Estimated by a model fitted to DFT

ML-estimated HSE06 gives C on O's site next to Sr on In's site in bixbyite In2O3 (Ia-3) an association energy (isolated defects minus complex) for C_O^+2 + Sr_In^-1 → (C_O-Sr_In)^+1 of 1.08 eV.
estimated HSE06 predicts that a vacant hafnium site paired with a vacant hafnium site in o-hafnium oxide (Pca2_1) has an association energy (isolated defects minus complex) for Fermi level at the host's own trapped hole's level of 1.51 eV.